amorphous aluminum hafnium zirconium oxide (Al0.78Hf0.15Zr0.07O1.61) by ML-r2SCAN+rVV10 (remark: a learned potential made the glass) → Young's modulus 158 GPa
chalcopyrite CaGeN2(001) deposited on hexagonal WSe2(0001) by ML-r2SCAN+rVV10 (remark: this method failed a lab check) → work of separation 0.42 J/m²
Tl6ZrCe [P4/mmm] by ML-r2SCAN+rVV10 → formation energy -0.21 eV/atom
1L BiOBr in contact with Nb(110) by ML-r2SCAN+rVV10 with HSE06 band edges (remark: this method failed a lab check) → electron barrier -0.67 eV
SrZrO3/Ba0.5Ca0.5Hf0.25Sn0.75O3 on SrHf0.25Ti0.75O3(001) by an ML model of a dielectric-dependent hybrid + SOC (remark: this method failed a lab check) → hole barrier from the first layer into the second 0.27 eV
W3Te2Se4 [P-6m2], C(Te) defect by ML-r2SCAN+rVV10 with HSE06 band edges (remark: further charges may be stable) → transition level above valence band (0/-1) 0.74 eV
SnSr4Ag4 [I4/mmm] by ML-r²SCAN → predicted band gap 0.00 eV
Pd7Ag [Fm-3m] by ML-r²SCAN → bulk modulus 173 GPa
CrScLa2Se6 [P21/c] by ML-HSE06 → electronic permittivity 9.0
BaSi6 on Si(001), with segregated Ba by ML-r2SCAN with HSE06 band edges (remark: this method failed a lab check) → electron barrier 0.37 eV
cubic TmMg(110) deposited on hexagonal ZnO(10-10) by ML-r2SCAN+rVV10 (remark: this method failed a lab check) → work of separation 2.85 J/m²
cubic LaN(100) deposited on cubic Si(100), fit 4 by ML-r2SCAN+rVV10 with HSE06 band edges → valence offset (film less substrate) -0.55 eV
HfNiF6 [R-3] by ML-r2SCAN+U (remark: without LO-TO splitting) → highest zone-center phonon 647 cm-1
C14H14N4O7 [P21], V(O) defect by ML-DD-RSH-CAM (remark: further charges may be stable) → transition level above valence band (+1/0) 1.12 eV
SrTe2O5 [Pbcn] by ML-r²SCAN → formation energy -1.73 eV/atom
ordered SiTe0.5S1.5 [P3m1], interchange of one S atom and one Te atom, charge: 0 by ML-r2SCAN+rVV10 → energy to exchange two nearby atoms -0.40 eV
amorphous Ge-W (14 at.% W, balance Ge) by ML-r2SCAN+rVV10 (remark: a learned potential made the glass) → Young's modulus 83 GPa
La0.5Y0.5Al0.75Sc0.25O3–PbZrO3 heterointerface on Na0.5Ag0.5Ta0.5Nb0.5O3(001) by an ML model of a dielectric-dependent hybrid + SOC (remark: this method failed a lab check) → hole barrier from the first layer into the second -0.98 eV
AlMgTeSe [Cc] by ML-HSE06 → predicted band gap 2.26 eV
amorphous Cu69Se31 by ML-r²SCAN (remark: a learned potential made the glass) → density 6.71 g/cm³
DyLaLi2F8 [I-4] by ML-r2SCAN+U (remark: 4f levels left out) → predicted band gap 7.33 eV
amorphous indium tin silicon oxide (Sn/(In+Sn+Si) = 0.22, Si/(In+Sn+Si) = 0.09) by ML-r2SCAN+rVV10 (remark: a learned potential made the glass) → Young's modulus 108 GPa
amorphous aluminum lanthanum titanium oxide (La/(Al+La+Ti) = 0.32, Ti/(Al+La+Ti) = 0.05) by ML-r²SCAN (remark: a learned potential made the glass) → formation energy -3.34 eV/atom
Sr(SeCN)2·2H2O [Pnma] by ML-r2SCAN+rVV10 (remark: without LO-TO splitting) → highest zone-center phonon 3775 cm-1